# Surrogate-model predictions for real and hypothetical materials (not simulated directly)

With ML-HSE06 + spin-orbit coupling, we obtain for the Zn0.0625Mg0.9375S0.875Se0.125/ZnTe interface, coherently strained to (110)-oriented GaAs an estimated energy gap of the second layer of 1.40 eV. With ML-r²SCAN+rVV10 shifted to the HSE06 gap, we obtain for Ca2MnAs2 [Cmc21, No. 36] a maximum theoretical PV efficiency for a 0.5-micrometer-thick absorber (direct absorption only) of 18.3 %. Calculations on Zn3GaN3 [P63/m, No. 176] with ML-DD-r²SCANH with spin-orbit coupling yield a minimum direct energy gap less the fundamental gap with the dielectric-dependent hybrid DD-r²SCANH of 0.011 eV. With ML-HSE06 hybrid DFT, we obtain for Li incorporated on the Cd sublattice (Li_{Cd}) in Cd2SnGeP4 [I-4, No. 82] (remark: further charges may be stable) a (+1/0) level's depth below the conduction band minimum of 1.42 eV. Calculations on Mg2CoNb2O8 [C2/c, No. 15] with ML-HSE06, on the structure from r²SCAN+U, of the electrons alone, at long wavelengths yield a birefringence δ of 0.073. Calculations on Fr2LiAlP2 [Ibam, No. 72] (at 300 K) with ML-r²SCAN+rVV10 yield a phonon frequency below which 90% of the heat is carried of 180 1/cm. Calculations on Ba3ScInBr2O5 [I4/mmm, No. 139] with ML-r²SCAN+rVV10 yield an E_coh of 5.44 eV atom⁻¹. Calculations on BiZnO2Cl [P4mm, No. 99] with ML-r²SCAN shifted to the HSE06 gap + spin-orbit coupling yield a maximum theoretical PV efficiency for a 0.5-micrometer-thick absorber (direct absorption only) of 0.6 %.